Machine-learning estimates, not calculations

At the estimated DFT-HSE06 level, W replacing Si next to Al replacing Hf in hafnon (hafnium orthosilicate) shows a pairing energy (Al<sub>Hf</sub>′ + W<sub>Si</sub>′′′ ⇌ (Al<sub>Hf</sub>–W<sub>Si</sub>)′′′′, positive means attraction) of -0.53 eV. At the surrogate DFT-HSE06 level, a Li interstitial next to F replacing As in zinc-blende gallium(III) arsenide (F-43m) shows a pairing energy (E<sub>F</sub> = E<sub>v</sub> + E<sub>g</sub>/2, positive means attraction) of 0.38 eV. According to ML-estimated DFT-HSE06, Cd on Hf's site next to Sr on Hf's site in HfO2 (Pca21) has a pairing energy (Cd<sub>Hf</sub><sup>×</sup> + Sr<sub>Hf</sub><sup>×</sup> ⇌ (Cd<sub>Hf</sub>–Sr<sub>Hf</sub>)<sup>×</sup>, positive means attraction) of 0.97 eV. At the ML-estimated DFT-HSE06 level, a N interstitial next to Al replacing C in β-carborundum shows a pairing energy (n-type limit, E<sub>F</sub> = E<sub>c</sub>, positive means attraction) of 0.08 eV. At the ML-estimated DFT-HSE06 level, Ga on Si's site next to a vacancy of N in Si2N2O (Cmc21) shows a pairing energy (n-type limit, E<sub>F</sub> = E<sub>c</sub>, positive means attraction) of -0.65 eV. According to surrogate DFT-HSE06, a Te monovacancy next to Zr replacing Zn in zinc-blende ZnTe has a pairing energy (n-type limit, E<sub>F</sub> = E<sub>c</sub>, positive means attraction) of 0.66 eV. According to ML-estimated DFT-HSE06, a Ni interstitial next to C replacing O in β-gallia has a pairing energy (C<sub>O</sub><sup>••</sup> + Ni<sub>i</sub><sup>••</sup> ⇌ (C<sub>O</sub>–Ni<sub>i</sub>)<sup>••••</sup>, positive means attraction) of -0.55 eV. At the surrogate DFT-HSE06 level, P replacing Y next to F replacing O in cubic yttrium(III) oxide (Ia-3) shows a pairing energy (F<sub>O</sub><sup>•</sup> + P<sub>Y</sub><sup>••</sup> ⇌ (F<sub>O</sub>–P<sub>Y</sub>)<sup>•••</sup>, positive means attraction) of 0.15 eV. According to ML-estimated DFT-HSE06, Sn replacing Si next to P replacing Si in beta-trisilicon tetranitride has a pairing energy (P<sub>Si</sub>′ + Sn<sub>Si</sub>′′ ⇌ (P<sub>Si</sub>–Sn<sub>Si</sub>)′′′, positive means attraction) of -0.05 eV. According to surrogate DFT-HSE06, Cd on Al's site next to Mn on Al's site in wurtzite AlN (P63mc) has a pairing energy (Cd<sub>Al</sub>′ + Mn<sub>Al</sub><sup>•</sup> ⇌ (Cd<sub>Al</sub>–Mn<sub>Al</sub>)<sup>×</sup>, positive means attraction) of 0.77 eV. At the estimated DFT-HSE06 level, a N interstitial next to Ga replacing Al in α-aluminium oxide (R-3c) shows a pairing energy (Ga<sub>Al</sub><sup>×</sup> + N<sub>i</sub><sup>•</sup> ⇌ (Ga<sub>Al</sub>–N<sub>i</sub>)<sup>•</sup>, positive means attraction) of 0.15 eV. At the ML-estimated DFT-HSE06 level, Si replacing O next to Al replacing Sn in rutile stannic oxide shows a pairing energy (neutral defects, positive means attraction) of 2.8 eV. At the estimated DFT-HSE06 level, W replacing Hf next to P replacing Hf in ordered Hf<sub>0.5</sub>Zr<sub>0.5</sub>O<sub>2</sub> (Pc) (alloy with ordered site occupancy) shows a pairing energy (P<sub>Hf</sub>′ + W<sub>Hf</sub>′ ⇌ (P<sub>Hf</sub>–W<sub>Hf</sub>)′′, positive means attraction) of 0.17 eV. At the ML-predicted DFT-HSE06 level, Ti on B's site next to a vacancy of As in cubic BAs (F-43m) shows a pairing energy (Ti<sub>B</sub><sup>×</sup> + V<sub>As</sub><sup>×</sup> ⇌ (Ti<sub>B</sub>–V<sub>As</sub>)<sup>×</sup>, positive means attraction) of 2.69 eV. According to ML-estimated DFT-HSE06, Te on O's site next to interstitial Ni in Cu2O (Pn-3m) has a pairing energy (Te<sub>O</sub><sup>×</sup> + Ni<sub>i</sub><sup>×</sup> ⇌ (Te<sub>O</sub>–Ni<sub>i</sub>)<sup>×</sup>, positive means attraction) of 0.3 eV. According to surrogate DFT-HSE06, a C interstitial next to a Be interstitial in bixbyite indium sesquioxide (Ia-3) has a pairing energy (E<sub>F</sub> = E<sub>v</sub> + E<sub>g</sub>/2, positive means attraction) of -1.87 eV.